A fitted model's guesses (not first-principles results):

K$_2$Cd$_2$Ge$_2$O$_7$ (P$\bar{3}$1m, #162)
functional: ML-r²SCANh
remark: without LO-TO splitting
ω$_{max}$(Γ): 839 1/cm

Pt$_3$Zn$_4$SnSe$_8$ (R3m, #160)
functional: ML-r²SCAN+rVV10
remark: without LO-TO splitting
ω$_{max}$(Γ): 246 1/cm

Sr4V2O9 (P63/m)
functional: ML-DFT-r2SCAN
remark: without LO-TO splitting
ω$_{max}$(Γ): 877 1/cm

Cu$_2$MnGeS$_4$ (P2$_1$, #4)
functional: ML-DFT-r2SCAN
remark: without LO-TO splitting
ω$_{max}$(Γ): 378 1/cm

YLuO$_4$ (P2$_1$/c, #14)
functional: ML-PBEsol+U
remark: without LO-TO splitting
ω$_{max}$(Γ): 881 1/cm

Cd$_4$Cu$_2$Sn$_2$GeO$_{12}$ (P$\bar{1}$, #2)
functional: ML-r²SCAN+U
remark: without LO-TO splitting
ω$_{max}$(Γ): 701 1/cm

Cd$_3$IrO$_6$ (R3, #146)
functional: ML-DFT-r2SCAN
remark: without LO-TO splitting
ω$_{max}$(Γ): 680 1/cm

Sr$_4$TbTe(AlTe$_3$)$_3$ (Cm, #8)
functional: ML-DFT-r2SCAN
remark: without LO-TO splitting
ω$_{max}$(Γ): 371 1/cm

SrThSi$_5$O$_{13}$ (P$\bar{4}$m2, #115)
functional: ML-DFT-r2SCAN
remark: without LO-TO splitting
ω$_{max}$(Γ): 1164 1/cm

Cs$_2$SrSnO$_4$ (I$\bar{4}$, #82)
functional: ML-DFT-HSE06
remark: without LO-TO splitting
ω$_{max}$(Γ): 671 1/cm

TlInF$_6$ (R$\bar{3}$, #148)
functional: ML-DFT-r2SCAN
remark: without LO-TO splitting
ω$_{max}$(Γ): 557 1/cm

CuGe3O7 (Cc)
functional: ML-DFT-HSE06
remark: without LO-TO splitting
ω$_{max}$(Γ): 908 1/cm

Ba$_2$Ti$_3$O$_8$ (Pmn2$_1$, #31)
functional: ML-r²SCANh
remark: without LO-TO splitting
ω$_{max}$(Γ): 816 1/cm

TlPbI$_3$ (Cmcm, #63)
functional: ML-r²SCAN+rVV10
remark: without LO-TO splitting
ω$_{max}$(Γ): 118 1/cm

SrBa$_2$(PO$_4$)$_2$ (R$\bar{3}$, #148)
functional: ML-DFT-HSE06
remark: without LO-TO splitting
ω$_{max}$(Γ): 1072 1/cm

Sr$_6$Au$_3$P (P2$_1$/c, #14)
functional: ML-DFT-r2SCAN
remark: without LO-TO splitting
ω$_{max}$(Γ): 192 1/cm